Surrogate-model predictions

surrogate r²SCAN+rVV10 gives CoSn₂(101) covered by V₂AlC(0001) a work of interfacial separation of 3.5 J/m².
surrogate r²SCAN+rVV10 gives Cs(110) covered by MoP(101̄0) a work of interfacial separation of 1.3 J/m².
surrogate r²SCAN+rVV10 gives MgBe₂N₂(0001) covered by HfRu(111) (remark: this method failed a lab check: work of separation) a work of interfacial separation of 1.71 J/m².
surrogate r²SCAN+rVV10 predicts that InP(110) covered by TiC(100) (remark: this method failed a lab check: work of separation) has a work of interfacial separation of 1.04 J/m².